| formula | functional | remark | formation energy [eV per atom] |
|---|---|---|---|
| amorphous Si<sub>0.55</sub>Ge<sub>0.27</sub>Al<sub>0.18</sub>O<sub>1.91</sub> | ML-r2SCAN+rVV10 | a learned potential made the glass | -2.64 |
| amorphous Mo90Sb10 | ML-r²SCAN | a learned potential made the glass | 0.32 |
| a-(HfO<sub>2</sub>)<sub>0.81</sub>(Y<sub>2</sub>O<sub>3</sub>)<sub>0.113</sub>(Al<sub>2</sub>O<sub>3</sub>)<sub>0.077</sub> | ML-r2SCAN+rVV10 | a learned potential made the glass | -3.71 |
| amorphous Al53Hf47 oxide | ML-r2SCAN+rVV10 | a learned potential made the glass | -3.48 |